A fitted model's guesses for possibly hypothetical materials.

MgSiON glass (24.9 at.% Mg, 18.8 at.% Si, 43.9 at.% O and 12.4 at.% N) by ML-DFT-r2SCAN (remark: a learned potential made the glass) -> predicted gap with tail states 3.27 eV